These calculated values have been blurred a little, so none is exact

{"compound": "diamond-cubic Ge", "space_group": "#227", "system": "interstitial H (H_i) diffusion, -1 charge state", "method": "approximate r2SCAN meta-GGA", "3D migration energy barrier Em [eV]": 0.81}
{"compound": "MoS2", "space_group": "P63/mmc", "system": "N migration by the vacancy mechanism, bulk 2H, on S's site, paired with a vacancy of S, charge +1", "method": "approximate HSE06 hybrid DFT", "remark": "In r2SCAN, at the highest saddle, a mostly empty level lies below the host's valence edge, so the defect may not quite hold this charge there", "2D migration barrier in the (0 0 1) plane [eV]": 3.13}
{"compound": "ZnTe", "space_group": "F-43m", "system": "H migration by the interstitial mechanism, zinc-blende, charge -1", "method": "approximate r2SCAN meta-GGA", "3D migration energy barrier Em [eV]": 1.29}
{"compound": "rutile GeO2", "space_group": "#136", "system": "interstitial Sb (Sb_i) diffusion, +5 charge state", "method": "approximate HSE06 hybrid DFT", "ΔEm ([0 1 0] direction) [eV]": 2.63}